These calculated values have been blurred a little, so none is exact

crystal; system; method; charge transition level (+2/0) below the conduction band minimum [eV]
θ-Al2O3; missing O atom; approximate HSE06; 3.03